| Crystal | Symmetry | Method | Hole mass [m_e] |
|---|---|---|---|
| SnTiS3 | Pnma | ML-r2SCAN+rVV10 | 0.59 |
| PdK2S2 | Immm | ML-r2SCAN | 1.70 |
| TiO(NO3)2 (titanyl nitrate) | C2 | ML-r2SCAN+rVV10 | 6.8 |
| SnGa2NiO6 | R3 | ML-r2SCAN+U | 7.2 |
| C10H7Br5O | Pm | ML-r2SCAN+rVV10 | 5.4 |
| VNa2CsO4 | I-42m | ML-r2SCAN | 5.5 |
| C18H14BrClO2S | P-1 | ML-r2SCAN+rVV10 | 9.4 |
| Cd2V6Nb3Cs3O26 | P-1 | ML-r2SCAN | 12.7 |
| CdLa4Si3O13 | P63 | ML-r2SCAN | 7.1 |
| V2SbP3O12 | C2/c | ML-r2SCAN+U | 11.9 |
| InSbP2O12S | Cc | ML-r2SCAN | 6.7 |
| Ge2H24C15I2O9 | P-1 | ML-r2SCAN+rVV10 | 7.4 |
| BiSr3Br3 | I4132 | ML-r2SCAN+rVV10 | 1.45 |
| Cu2(OH)3Cl | P21/c | ML-r2SCAN | 5.6 |
| WTbO4Br | P-1 | ML-r2SCAN | 1.12 |
| AlRb2F7 | Pmn21 | ML-r2SCAN+U | 22.6 |
| Al3In2Cu5O10 | C2/m | ML-r2SCAN | 3.3 |
| Ba8As3PCl4 | R-3m | ML-r2SCAN+rVV10 | 4.5 |
| MoRb2F6 | P-3m1 | ML-r2SCAN+U | 19.5 |
| Ba4Cd9In6Te21S | C2/c | ML-r2SCAN+rVV10 | 1.00 |
| Cs2RbLuCl6 | Fm-3m | ML-r2SCAN+rVV10 | 3.12 |
| BeLu2O4 | Fd-3m | ML-r2SCAN | 1.82 |
| SnHfGeO6 | Pna21 | ML-r2SCAN | 3.7 |
| Rb2H6TeO6Br2 | P1 | ML-r2SCAN | 9.9 |
| Sr8RbKSb4Se3 | P42/mnm | ML-r2SCAN+rVV10 | 0.92 |
| Al2Ca3S6 | C2/c | ML-r2SCAN | 1.22 |
| SrInAlTe4 | P4/nbm | ML-r2SCAN+rVV10 | 0.65 |
| ThCs2K2Te4 | C2/m | ML-r2SCAN+rVV10 | 1.58 |
| TlTbP2Se6 | P21 | ML-r2SCAN+rVV10 | 1.05 |
| Ge13H18I2N6 | Pbca | ML-r2SCAN+rVV10 | 2.59 |
| SrCrAgS3 | Cmcm | ML-r2SCAN | 1.09 |
| MnSi2B2O8 | P321 | ML-r2SCAN+U | 16.9 |